Approximate values: calculated results with some random noise added.

For a crystalline Hf₃ZrN₄ gate on ZrO₂, with 2 interfacial O atoms per nm² (remark: a learned potential made the glass), the unrelaxed work of separation expected from approximate r2SCAN is about 5.29 J/m2.
This section concerns a film of RuAs₂(010) on BAs(110), whose conduction band offset of RuAs₂ with respect to BAs in approximate r2SCAN+rVV10 with HSE06 band edges is about -1.01 eV.
The table lists the approximate dielectric-dependent hybrid + SOC valence band offset of BaZrO₃ with respect to Sr₀.₅Pb₀.₅Zr₀.₂₅Hf₀.₇₅O₃ for the BaZrO₃/Sr₀.₅Pb₀.₅Zr₀.₂₅Hf₀.₇₅O₃ heterojunction, strained to Sr₀.₅Pb₀.₅Zr₀.₂₅Hf₀.₇₅O₃ (001) as about -1.20 eV.
According to approximate HSE06, the (1-/0) level relative to the valence band maximum for the Be–Si complex (Be_Ga–Si_As) in GaAs equals about 0.4 eV.
Next is the boron dopant occupying germanium site 2 in atomic layer 1, adjacent to 3 Ti and 1 Si atoms, at the interface of amorphous Ti₀.₆₂(Si,Ge)0.38 on Si₀.₅Ge₀.₅ (sample 3), where approximate r2SCAN (VASP, relaxed) puts the E_seg (bulk → site) at 0.06 eV.
Approximate dielectric-dependent hybrid + SOC | the SrHf₀.₂₅Ti₀.₇₅O₃/La₀.₅Bi₀.₅ScO₃ heterojunction, strained to BaTiO₃ (001) | valence band offset of SrHf₀.₂₅Ti₀.₇₅O₃ with respect to La₀.₅Bi₀.₅ScO₃ | -0.66 eV
[approximate r2SCAN+rVV10] The unrelaxed work of separation W_sep for BiOI monolayer on a TaS₂ electrode is 0.53 J/m2.
The table lists the approximate HSE06 E_bind (positive = bound) for neutral pair from neutral constituents for the Al–vacancy complex (Al_Hf–v_O) in HfZrO₄ (Pc, ordered mixed crystal) as about 3.0 eV.
For the W_sep of an AgMg(110)/Mo-terminated A15-structured Mo₃Si(110) stack, approximate r2SCAN+rVV10 yields 3.3 J/m2.
Approximate r2SCAN | the Sn–vacancy pair moving on the Ru sublattice in Ru | vacancy formation energy (Evf) | about 2.99 eV
If approximate r2SCAN (Ansatz, on VASP's structure) is used for As in a void of the film (site 3, with 4 Ti and 4 Si as neighbours) at a contact of amorphous Ti0.50Si0.50 on Si, sample 17, the resulting change in electron Schottky barrier height is about -0.06 eV.
Approximate HSE06 predicts the E_bind (positive = bound) for neutral pair from neutral constituents for the Cl–Cl complex (Cl_O–Cl_O) in monoclinic Ga₂O₃ to be about -0.7 eV.
The valence band offset of KTaO₃ with respect to SrSnO₃ that approximate dielectric-dependent hybrid + SOC assigns to the KTaO₃/SrSnO₃ heterojunction, strained to SrSnO₃ (001) is about 0.6 eV.
